These calculated values have been blurred a little, so none is exact

Q: What does approximate HSE06 give for a complex of F on the O sublattice and an extra H atom between lattice sites at nearest-neighbour separation in monoclinic HfO2 (space group P21/c)?
A: The binding energy (positive if they attract) (between neutral defects) is 3.44 eV.

Task: estimate the approximate HSE06 result for the first-neighbour pair formed by the V_Si defect and Al occupying one Si site in 4H-SiC (remark: Al_Si–v_Si(-1) can rearrange into a lower defect; Al_Si–v_Si can rearrange into a lower defect; v_Si can rearrange into a lower defect).
Answer: equilibrium binding energy at mid-gap -0.7 eV